1. interface between In(101) and MgSiN$_{2}$(100): ML-r2SCAN+rVV10 (remark: this method failed a lab check) interfacial work of separation 1.3 J/m²
2. interface between Al(111) and Y-terminated YB$_{2}$(11$\bar{2}$1): ML-r2SCAN+rVV10 (remark: this method failed a lab check) interfacial work of separation 2.0 J/m²
3. interface between Sb(0001) and PtSi(111): ML-r2SCAN+rVV10 (remark: this method failed a lab check) interfacial work of separation 1.0 J/m²
4. Fe(110) on Si-ended RuSi(111) (caesium chloride structure): ML-r2SCAN+rVV10 (remark: this method failed a lab check) interfacial work of separation 3.9 J/m²
5. CoAl(110) on MoSi2(101) (molybdenum disilicide structure): ML-r2SCAN+rVV10 (remark: this method failed a lab check) interfacial work of separation 3.8 J/m²
6. interface between Au(001) and TiAl-terminated Ti$_{3}$AlC(001): ML-r2SCAN+rVV10 (remark: this method failed a lab check) interfacial work of separation 3.4 J/m²
7. interface between Ir(001) and YOF(0001): ML-r2SCAN+rVV10 (remark: this method failed a lab check) interfacial work of separation 0.6 J/m²
8. interface between W(110) and B-terminated VB$_{2}$(0001): ML-r2SCAN+rVV10 (remark: this method failed a lab check) interfacial work of separation 5.7 J/m²
9. RuAl(110) on TaN-ended TaN(11−21) (ε-TaN structure): ML-r2SCAN+rVV10 (remark: this method failed a lab check) interfacial work of separation 3.5 J/m²
10. interface between Ru(0001) and YOF(0001): ML-r2SCAN+rVV10 (remark: this method failed a lab check) interfacial work of separation 0.6 J/m²
11. interface between Nb(110) and corundum-structured Ga$_{2}$O$_{3}$(0001): ML-r2SCAN+rVV10 (remark: this method failed a lab check) interfacial work of separation 2.2 J/m²
12. interface between CuPd(110) and HfSi$_{2}$(111): ML-r2SCAN+rVV10 (remark: this method failed a lab check) interfacial work of separation 3.5 J/m²
13. interface between Ga(010) and MoB$_{2}$(01$\bar{1}$2): ML-r2SCAN+rVV10 (remark: this method failed a lab check) interfacial work of separation 2.8 J/m²
14. CuZn(110) on HfGeO4(112) (scheelite structure): ML-r2SCAN+rVV10 (remark: this method failed a lab check) interfacial work of separation 1.6 J/m²
15. Nb(110) on Mo2C(101) (ζ-Fe2N structure): ML-r2SCAN+rVV10 (remark: this method failed a lab check) interfacial work of separation 4.7 J/m²
16. interface between Pd(001) and Sc-terminated ScB$_{2}$(0001): ML-r2SCAN+rVV10 (remark: this method failed a lab check) interfacial work of separation 5.1 J/m²
17. interface between W(110) and NaF(110): ML-r2SCAN+rVV10 (remark: this method failed a lab check) interfacial work of separation 0.8 J/m²
18. interface between Ni(001) and ZnO(11$\bar{2}$0): ML-r2SCAN+rVV10 (remark: this method failed a lab check) interfacial work of separation 2.0 J/m²
19. interface between Co(0001) and NbB(010): ML-r2SCAN+rVV10 (remark: this method failed a lab check) interfacial work of separation 4.4 J/m²
20. interface between Rh(001) and Ti$_{5}$Si$_{3}$(10$\bar{1}$0): ML-r2SCAN+rVV10 (remark: this method failed a lab check) interfacial work of separation 5.7 J/m²
21. interface between W(110) and PtSi(011): ML-r2SCAN+rVV10 (remark: this method failed a lab check) interfacial work of separation 3.8 J/m²
22. Rh(111) on Ca-ended CaZrO3(010) (orthorhombic perovskite structure): ML-r2SCAN+rVV10 (remark: this method failed a lab check) interfacial work of separation 1.3 J/m²
23. interface between Na(110) and YTaO$_{4}$(010): ML-r2SCAN+rVV10 (remark: this method failed a lab check) interfacial work of separation 0.5 J/m²
24. CuAu(101) on SiO2(0001) (quartz structure): ML-r2SCAN+rVV10 (remark: this method failed a lab check) interfacial work of separation 0.3 J/m²